Approximate values from a learned model for real and hypothetical materials (not first-principles results):

ML-r2SCAN+rVV10 run on amorphous AlLaZrOx (Al:La:Zr = 49:29:22) (remark: a learned potential made the glass) finished: modulus of elasticity in tension = 111 GPa
ML-r2SCAN+rVV10 run on amorphous AlCaBOx (Al:Ca:B = 75:13:12) (remark: a learned potential made the glass) finished: modulus of elasticity in tension = 120 GPa
ML-r2SCAN+rVV10 run on amorphous Hf73Al27 oxynitride with 50% N (remark: a learned potential made the glass) finished: modulus of elasticity in tension = 168 GPa
ML-r2SCAN+rVV10 run on amorphous ZrAlHfOx (Zr:Al:Hf = 45:32:23) (remark: a learned potential made the glass) finished: modulus of elasticity in tension = 146 GPa
ML-r2SCAN+rVV10 run on amorphous ZnSnHfOx (Zn:Sn:Hf = 45:40:15) (remark: a learned potential made the glass) finished: modulus of elasticity in tension = 120 GPa
ML-r2SCAN+rVV10 run on amorphous Ta–C–N (14 at.% Ta, 42 at.% C and 44 at.% N, 2.755 g/cm3) (remark: a learned potential made the glass) finished: modulus of elasticity in tension = 291 GPa
ML-r2SCAN+rVV10 run on amorphous Sn58Si23W19 oxide (remark: a learned potential made the glass) finished: modulus of elasticity in tension = 81 GPa
ML-r2SCAN+rVV10 run on amorphous Sc-Hf-Zr-O-N (cation ratio Sc:Hf:Zr = 47:29:24, N/(N+O) = 0.11) (remark: a learned potential made the glass) finished: modulus of elasticity in tension = 144 GPa
ML-r2SCAN+rVV10 run on amorphous AlSiBiLaOx (Al:Si:Bi:La = 51:35:8:6) (remark: a learned potential made the glass) finished: modulus of elasticity in tension = 94 GPa
ML-r2SCAN+rVV10 run on amorphous InSiWOx (In:Si:W = 57:36:7) (remark: a learned potential made the glass) finished: modulus of elasticity in tension = 85 GPa
ML-r2SCAN+rVV10 run on amorphous HfLaSiOx (Hf:La:Si = 40:37:23) (remark: a learned potential made the glass) finished: modulus of elasticity in tension = 97 GPa
ML-r2SCAN+rVV10 run on amorphous lanthanum lead oxide (Pb/(La+Pb) = 0.16) (remark: a learned potential made the glass) finished: modulus of elasticity in tension = 65 GPa